Q: What does ML-r2SCAN with HSE06 band edges give for BAs(001) contacted by Sc5Sn3 (remark: this method failed a lab check)?
A: The n-type Schottky barrier is 0.97 eV.